Formula	Symmetry	Theory	Reflectance at 550 nm [%]
Tb4InSn4Ru3	Amm2, #38	ML-r2SCAN meta-GGA	46.6
Rh6CuAl2	P42/mnm, #136	ML-r2SCAN meta-GGA	67.7
Sc12Sn2SbAu3C6	Pbam, #55	ML-r2SCAN meta-GGA	46.6
CoPt6Cu5	Immm	ML-r2SCAN meta-GGA	64.3
Ta6GaCu	Pm-3, #200	ML-r2SCAN meta-GGA	60.8
MgAlZn3In4	P4/mmm, #123	ML-r2SCAN meta-GGA	89.2
Ti2FeIr	Fm-3m, #225	ML-r2SCAN meta-GGA	55.7
Sr3Ga3Sn5Ge7	P21/m, #11	ML-r2SCAN meta-GGA	52.9
Pd8Fe3P2	Cmmm, #65	ML-r2SCAN meta-GGA	57.9
Hf2Pd9Au	P4/mmm, #123	ML-r2SCAN meta-GGA	60.5
CaRhPt2	R-3m, #166	ML-r2SCAN meta-GGA	65.9
NiAu2	I4/mmm, #139	ML-r2SCAN meta-GGA	62.4
BaAg2Sn	R-3m, #166	ML-r2SCAN meta-GGA	52.4
Mg8CAs3Te3	Cm	ML-r2SCAN+rVV10	23.4
Al2Ga8Co9Cu5Ru6	P4/mmm, #123	ML-r2SCAN meta-GGA	54.0
Zr4RuTi3	P4/mmm, #123	ML-r2SCAN meta-GGA	53.1
Sr2NiRh3Sb4	P422	ML-r2SCAN meta-GGA	44.1
Pd9Au2Tl	P4/mmm	ML-r2SCAN meta-GGA	62.7
RbAu3Sb2	Pnma, #62	ML-r2SCAN meta-GGA	49.9
CaAg6Zn4	P-6m2, #187	ML-r2SCAN meta-GGA	83.4
Pd8P	I4/mmm, #139	ML-r2SCAN meta-GGA	67.1
SeZr2Au	P4/mmm	ML-r2SCAN meta-GGA	51.5
Nb2Pd2Al	Cmmm, #65	ML-r2SCAN meta-GGA	57.4
Zn2CuSb	I4/mmm, #139	ML-r2SCAN meta-GGA	71.4
Zr4ScC2S	P-6m2, #187	ML-r2SCAN meta-GGA	40.4
La14Sc8In24Ni14Pt	Pm, #6	ML-r2SCAN meta-GGA	53.6
IrPd8	I4/mmm, #139	ML-r2SCAN meta-GGA	72.6
V4Mn3Ir	P4/mmm, #123	ML-r2SCAN meta-GGA	52.2
DyWB2	Pnma, #62	ML-r2SCAN meta-GGA	47.7
Sc5Pd2As	I4/mcm, #140	ML-r2SCAN meta-GGA	42.7
SrCaZnCu	Amm2, #38	ML-r2SCAN meta-GGA	66.7
Ta3Te3S	P63/m, #176	ML-r2SCAN meta-GGA	41.7